compound & functional & Schottky barrier to the conduction band [eV] \\
\hline
Pd(111) on WO$_3$(−101) & ML-r²SCAN+rVV10 with HSE06 band edges & 0.11 \\
Pd(001) on polar orthorhombic hafnia-type HfO$_2$(100) & ML-r²SCAN+rVV10 with HSE06 band edges & 2.47 \\